Surrogate-model predictions

[ML-r2SCAN+rVV10 with HSE06 band edges] Zn2SSe [Cm], Li on Zn's site, in the growth that favours it most (remark: further charges may be stable): defect formation energy with E_F halfway between the VBM and CBM = -0.11 eV
[ML-r2SCAN+rVV10] SnGeSbAs [P4mm], (100) surface: surface energy per unit area = 0.57 J m⁻²
[ML-r2SCAN+rVV10 with HSE06 band edges] Cu₃Al(100) [Pmmn]/AlPO₄(0001) [P3₁21] stack (remark: this method failed a lab check): Schottky barrier Φ_n = 3.21 eV
[ML-r2SCAN+rVV10] AgSbO2(OH)2 [P21/c], (011) surface: surface energy per unit area = 0.72 J m⁻²